Predictions of a model fitted to DFT for real and hypothetical materials

SrAlGeN3 (space group P21/c) | ML-r2SCAN | electronic permittivity by r2SCAN 4.70
CaGe₇N₁₀ (space group Pc) | ML-PBEsol | electronic permittivity 5.05